Surrogate-model predictions for possibly hypothetical materials (not calculations).

monoclinic Cu2GeSe3(010) grown on orthorhombic FeB(210) was studied in ML-r²SCAN+rVV10 (remark: this method failed a lab check), where its W_sep equals 1.56 J m-2. Within ML-DFT (r2SCAN), a (10-11) slab of hexagonal Ta2FeSi3 (P63/mmc) is found to have a work function Φ of 4.47 eV.